Predictions of a model fitted to DFT for real and hypothetical materials (not calculations).

Calculations on Ag(001) deposited on quartz-structured GeO2(0001) with ML-r2SCAN+rVV10 yield an interface spacing of 2.83 Å.
Calculations on Tl(0001) deposited on Ta2Si(101) with ML-r2SCAN+rVV10 yield an interface spacing of 2.23 Å.